Estimated by a model fitted to DFT

diamond cubic Si (Fd-3m), complex of the Sc_Si substitutional defect and the Co interstitial at nearest-neighbour separation
functional: estimated HSE06
binding energy for E_F pinned at the valence band's top: 0.63 eV